{"formula": "trigonal PtSe₂(0001)/rhombohedral As(0001) interface", "xc": "ML-r2SCAN+rVV10", "ΔΦ (film relative to the substrate) [eV]": 0.5}
{"formula": "tetragonal MoO₂(100)/cubic ScSb(100) interface", "xc": "ML-r2SCAN+rVV10", "ΔΦ (film relative to the substrate) [eV]": 1.9}
{"formula": "cubic ScAl₃(110)/tetragonal MoSi₂(101) interface", "xc": "ML-r2SCAN+rVV10", "ΔΦ (film relative to the substrate) [eV]": -1.4}
{"formula": "tetragonal Mo₃B₂(110)/C15 PrMg₂(100) interface", "xc": "ML-r2SCAN+rVV10", "ΔΦ (film relative to the substrate) [eV]": 1.8}
{"formula": "rhombohedral Ni₃C(10-14)/fcc Au(111) interface", "xc": "ML-r2SCAN+rVV10", "ΔΦ (film relative to the substrate) [eV]": -0.7}
{"formula": "cubic CoAl(110)/orthorhombic VB(010) interface", "xc": "ML-r2SCAN+rVV10", "ΔΦ (film relative to the substrate) [eV]": 1.0}
{"formula": "cubic ZrC(100)/bcc W(111) interface, coincidence cell 3", "xc": "ML-r2SCAN+rVV10", "ΔΦ (film relative to the substrate) [eV]": -0.2}
{"formula": "cubic ScPt(111)/bcc Cr(110) interface, coincidence cell 2", "xc": "ML-r2SCAN+rVV10", "ΔΦ (film relative to the substrate) [eV]": -0.7}
{"formula": "rhombohedral LiPb(11-20)/hexagonal Ru(10-10) interface, coincidence cell 3", "xc": "ML-r2SCAN+rVV10", "ΔΦ (film relative to the substrate) [eV]": -1.0}
{"formula": "orthorhombic Zr₃AlN(010)/fcc Ag(111) interface, coincidence cell 2", "xc": "ML-r2SCAN+rVV10", "ΔΦ (film relative to the substrate) [eV]": -0.4}
{"formula": "hexagonal WC(11-20)/orthorhombic Cu₂GeTe₃(101) interface", "xc": "ML-r2SCAN+rVV10", "ΔΦ (film relative to the substrate) [eV]": 0.1}
{"formula": "cubic ZrMo₂(111)/trigonal Sb₂Te(0001) interface", "xc": "ML-r2SCAN+rVV10", "ΔΦ (film relative to the substrate) [eV]": -0.1}
{"formula": "tetragonal ZrSiS(001)/tetragonal Ti₄O₅(001) interface", "xc": "ML-r2SCAN+rVV10", "ΔΦ (film relative to the substrate) [eV]": 2.6}
{"formula": "Fm-3m Al(100) on Im-3m W(110)", "xc": "ML-r2SCAN+rVV10", "ΔΦ (film relative to the substrate) [eV]": -0.7}
{"formula": "bcc V(110)/orthorhombic Ti₉Se₂(010) interface", "xc": "ML-r2SCAN+rVV10", "ΔΦ (film relative to the substrate) [eV]": 0.9}
{"formula": "fcc Co(110)/tetragonal W₅Si₃(100) interface", "xc": "ML-r2SCAN+rVV10", "ΔΦ (film relative to the substrate) [eV]": 0.2}